Neural-network predictions for materials that may not exist:

We ran ML-r²SCAN on the (1 1 3) YBi2OsO7 surface in Amm2, orthorhombic and found that its surface energy per unit area is 0.92 J/m².

We ran ML-r²SCAN on the (1 1 0) AgZn3 surface in I4/mmm, tetragonal and found that its surface energy per unit area is 0.86 J/m².

When the (1 0 -2) MgSr5Be4S10 surface in Cm, monoclinic is calculated with ML-r²SCAN, the surface energy per unit area is 0.60 J/m².

When the (1 0 3) SrMnSb2 surface in I4/mmm, tetragonal is calculated with ML-r²SCAN, the surface energy per unit area is 0.59 J/m².

When the (1 1 1) PbV4Se8 surface in C2/m, monoclinic is calculated with ML-r²SCAN, the surface energy per unit area is 0.26 J/m².

When the (1 0 -1) HfMg7Zn21WO32 surface in P21/m, monoclinic is calculated with ML-r2SCAN+rVV10, the surface energy per unit area is 1.28 J/m².

We ran ML-r²SCAN on the (0 1 0) Cu8MgSi3 surface in Pm, monoclinic and found that its surface energy per unit area is 1.18 J/m².

When the (0 1 0) Y2MnBBi surface in Cmm2, orthorhombic is calculated with ML-r²SCAN, the surface energy per unit area is 0.82 J/m².

When the (1 1 1) trisodium vanadate surface in I-42m, tetragonal is calculated with ML-r²SCAN, the surface energy per unit area is 0.53 J/m².

We ran ML-r²SCAN on the (11-20) LiTi2N3 surface in P61, hexagonal and found that its surface energy per unit area is 1.48 J/m².

When the (01-15) surface of NaLaSe2 in R-3m is calculated with ML-r2SCAN+rVV10, the surface energy per unit area is 0.54 J/m².

When the (2 0 1) tristrontium silicate surface in P4/ncc, tetragonal is calculated with ML-r²SCAN, the surface energy per unit area is 1.10 J/m².

We ran ML-r²SCAN on the (2 1 1) Mg4Au3Mn surface in Im-3m, cubic and found that its surface energy per unit area is 1.07 J/m².

When the (1 0 1) Mg2TiHfAs4 surface in Pnma, orthorhombic is calculated with ML-r²SCAN, the surface energy per unit area is 0.78 J/m².

We ran ML-r2SCAN+rVV10 on the (0 1 1) carbon disulphide surface in Cmce, orthorhombic and found that its surface energy per unit area is 0.11 J/m².

We ran ML-r²SCAN on the (2 4 -1) Ca4ZrN4 surface in C2/c, monoclinic and found that its surface energy per unit area is 1.10 J/m².

When the (001) surface of NbSi6B3Pd3Rh in Cmmm is calculated with ML-r²SCAN, the surface energy per unit area is 1.29 J/m².

When the (100) surface of FeIn2S4 in Fd-3m is calculated with ML-r²SCAN, the surface energy per unit area is 0.49 J/m².

We ran ML-r²SCAN on the (1 0 3) yttrium dicarbide surface in I4/mmm, tetragonal and found that its surface energy per unit area is 0.81 J/m².

We ran ML-r²SCAN on the (2 1 1) Gd3Bi5O12 surface in I-43m, cubic and found that its surface energy per unit area is 0.79 J/m².

When the (0 0 1) Ni5AgZn2 surface in P-4m2, tetragonal is calculated with ML-r²SCAN, the surface energy per unit area is 1.54 J/m².

We ran ML-r²SCAN on the (0 1 0) hafnium digermanide surface in C2/m, monoclinic and found that its surface energy per unit area is 1.26 J/m².

When the (1 1 0) Mo2Ru surface in I4/mmm, tetragonal is calculated with ML-r²SCAN, the surface energy per unit area is 2.64 J/m².

We ran ML-r²SCAN on the (20-25) Tb5YN4 surface in R-3m, rhombohedral and found that its surface energy per unit area is 1.18 J/m².